# Surrogate-model predictions (not calculations)

Within ML-DFT (r2SCAN), RuYGe (001) (space group I4/mmm) is found to have a surface energy of 0.71 J/m2. The (310) surface of Cs4SrH4S (space group I4/m) was studied in ML-r2SCAN+rVV10, where its surface energy equals 0.28 J/m2. Within ML-DFT (r2SCAN), VLi$_{3}$Se$_{4}$ (100) (space group P-43m) is found to have a surface energy of 0.26 J/m2. Fe$_{3}$SiSe$_{2}$ (001) (space group I4/mmm) was studied in ML-r2SCAN+rVV10, where its surface energy equals 0.18 J/m2. Mo$_{4}$Sb$_{2}$O$_{17}$ (01-1) (space group P-1) was studied in ML-DFT (r2SCAN), where its surface energy equals 0.56 J/m2. Within ML-r2SCAN+rVV10, LaNa$_{2}$Sb$_{4}$O$_{12}$Br (0001) (space group R-3) is found to have a surface energy of 0.24 J/m2. Within ML-DFT (r2SCAN), Ga$_{4}$As$_{3}$P (100) (space group P-43m) is found to have a surface energy of 1.02 J/m2. Within ML-DFT (r2SCAN), the (10-1) surface of PIO5 (space group Cc) is found to have a surface energy of 0.50 J/m2. Within ML-r2SCAN+rVV10, the (21-30) surface of scandium nitride (ScN) (space group P6$_{3}$mc) is found to have a surface energy of 1.97 J/m2. Ga$_{3}$Th$_{10}$Y$_{4}$Gd$_{6}$N$_{13}$ (10-11) (space group P-3m1) was studied in ML-DFT (r2SCAN), where its surface energy equals 1.31 J/m2. The (10-1) surface of Cs2VTe2S (space group C2/m) was studied in ML-r2SCAN+rVV10, where its surface energy equals 0.22 J/m2. Within ML-r2SCAN+rVV10, Al$_{2}$Sr (10-11) (space group P6/mmm) is found to have a surface energy of 0.89 J/m2. Sc$_{3}$S$_{3}$F$_{3}$ (10-11) (space group R-3) was studied in ML-r2SCAN+rVV10, where its surface energy equals 0.74 J/m2. IrSbS (221) (space group P2$_{1}$3) was studied in ML-DFT (r2SCAN), where its surface energy equals 1.57 J/m2. Within ML-DFT (r2SCAN), OsRh$_{4}$ (110) (space group I4/m) is found to have a surface energy of 2.93 J/m2. Within ML-r2SCAN+D4, Sb$_{4}$TeSe$_{2}$ (10-14) (space group R-3m) is found to have a surface energy of 0.39 J/m2. Within ML-r2SCAN+rVV10, AgSrP$_{2}$O$_{7}$ (10-1) (space group P2$_{1}$/c) is found to have a surface energy of 0.71 J/m2. The (170) surface of GdNbB4 (space group Pbam) was studied in ML-DFT (PBEsol), where its surface energy equals 2.62 J/m2. Sn$_{4}$Ni$_{2}$Sc$_{3}$ (311) (space group C2/m) was studied in ML-DFT (r2SCAN), where its surface energy equals 0.98 J/m2. Within ML-DFT (r2SCAN), SnPdGa (110) (space group F-43m) is found to have a surface energy of 0.85 J/m2. Within ML-DFT (r2SCAN), MoNbCa$_{2}$O$_{6}$ (112) (space group P2$_{1}$/c) is found to have a surface energy of 1.46 J/m2. Within ML-DFT (r2SCAN), In$_{8}$Ra$_{24}$CN$_{7}$ (110) (space group Pm-3m) is found to have a surface energy of 0.39 J/m2. Within ML-DFT (r2SCAN), AlAu$_{4}$Si (102) (space group Amm2) is found to have a surface energy of 0.76 J/m2. Within ML-DFT (r2SCAN), Fe$_{7}$Mg$_{8}$RaP$_{8}$H$_{8}$ (001) (space group Cm) is found to have a surface energy of 0.61 J/m2. Within ML-DFT (r2SCAN), the (131) surface of BaIn3O5 (space group Cmcm) is found to have a surface energy of 0.64 J/m2. Co$_{3}$Gd$_{2}$Si$_{5}$ (100) (space group Ibam) was studied in ML-DFT (r2SCAN), where its surface energy equals 1.68 J/m2. Zn$_{5}$Ag$_{3}$Sr$_{2}$ (113) (space group P-4m2) was studied in ML-DFT (r2SCAN), where its surface energy equals 0.80 J/m2. Within ML-DFT (r2SCAN), MoAgRbS$_{4}$ (102) (space group I-4) is found to have a surface energy of 0.17 J/m2. ZrSrN$_{2}$ (101) (space group I4$_{1}$/amd) was studied in ML-DFT (r2SCAN), where its surface energy equals 0.82 J/m2. Within ML-DFT (r2SCAN), Ni$_{12}$FeCr$_{3}$ (114) (space group P4/mmm) is found to have a surface energy of 2.31 J/m2. Within ML-DFT (r2SCAN), Ti$_{7}$Mg$_{16}$SiO$_{32}$ (001) (space group C2) is found to have a surface energy of 1.31 J/m2. Re$_{6}$Cu$_{4}$Te$_{3}$S$_{8}$ (10-10) (space group R-3c) was studied in ML-DFT (r2SCAN), where its surface energy equals 0.53 J/m2.